Within ML-r²SCAN, Cu3Pt4Sr2 [Ibam, no. 72] is found to have a rms Fermi velocity of 4.73 ×10⁵ m/s.

Within ML-r²SCAN, Mn3SnY4 [Imm2, no. 44] is found to have a size of the spin polarisation at Fermi level of 0.8 %.